Estimated by a model fitted to DFT

| Crystal | Space group | Case | Functional | Result |
|---|---|---|---|---|
| bixbyite In2O3 | Ia-3 | sodium on the indium site complexed with the sodium interstitial | surrogate HSE06 | pair binding energy for Fermi energy at the conduction band edge (> 0 is attractive) 1.27 eV |
| monoclinic HfO2 | - | scandium on the hafnium site complexed with silicon on the oxygen site | ML-estimated HSE06 | pair binding energy for Sc_Hf′ + Si_O′′ → (Sc_Hf-Si_O)′′′ (> 0 is attractive) -0.37 eV |
| Si | - | hafnium at a substitutional site complexed with the oxygen interstitial | ML-estimated HSE06 | pair binding energy for Hf_Si× + O_i× → (Hf_Si-O_i)× (> 0 is attractive) 0.38 eV |
| wurtzite GaN | P63mc | interstitial Ga next to interstitial vanadium (V, which isn't a vacancy) | ML-predicted HSE06 | pair binding energy for Ga_i• + vanadium_i•• → (Ga_i-vanadium_i)••• (> 0 is attractive) 0.27 eV |
| α-quartz SiO2 | - | cadmium on the silicon site complexed with sodium on the silicon site | surrogate HSE06 | pair binding energy for Cd_Si× + Na_Si• → (Cd_Si-Na_Si)• (> 0 is attractive) 3.1 eV |
| rutile SnO2 | P42/mnm | fluorine on the oxygen site complexed with strontium on the tin site | ML-HSE06 | pair binding energy for F_O• + Sr_Sn′ → (F_O-Sr_Sn)× (> 0 is attractive) 1.28 eV |
| Ge | - | zinc at a substitutional site complexed with the beryllium interstitial | ML-estimated HSE06 | pair binding energy for Fermi energy at mid-gap (> 0 is attractive) 1.58 eV |
| α-Al2O3 | R-3c | zinc on the aluminum site complexed with interstitial oxygen | estimated HSE06 | pair binding energy for Zn_Al× + O_i• → (Zn_Al-O_i)• (> 0 is attractive) 0.77 eV |
| monoclinic ZrO2 | P21/c | Ba on Zr's site next to Se on O's site | estimated HSE06 | pair binding energy for Ba_Zr′′ + Se_O× → (Ba_Zr-Se_O)′′ (> 0 is attractive) 0.55 eV |
| h-BN | - | germanium on the boron site complexed with the copper interstitial | ML-predicted HSE06 | pair binding energy for neutral defects (> 0 is attractive) 3 eV |
| CuAu-type In0.5Ga0.5As | - | yttrium on the gallium site complexed with zinc on the gallium site, an ordered alloy | ML-HSE06 | pair binding energy for neutral defects (> 0 is attractive) 0.05 eV |
| As1 Ga1 | - | hafnium on the gallium site complexed with nitrogen on the arsenic site | ML-HSE06 | pair binding energy for neutral defects (> 0 is attractive) 0.42 eV |
| hexagonal La2O3 | - | strontium on the lanthanum site complexed with the vanadium interstitial | ML-estimated HSE06 | pair binding energy for Fermi energy at mid-gap (> 0 is attractive) 0.72 eV |
| beta-Si3N4 | P63/m | Mg on Si's site next to interstitial C | ML-HSE06 | pair binding energy for Mg_Si× + C_i•• → (Mg_Si-C_i)•• (> 0 is attractive) 2.26 eV |
| tetragonal SrTiO3 | I4/mcm | B on Ti's site next to a vacancy of Ti | estimated HSE06 | pair binding energy for neutral defects (> 0 is attractive) 0.71 eV |
| 4H-SiC | P63mc | Be on Si's site next to Pt on C's site | ML-HSE06 | pair binding energy for Be_Si′′ + Pt_C× → (Be_Si-Pt_C)′′ (> 0 is attractive) 1.58 eV |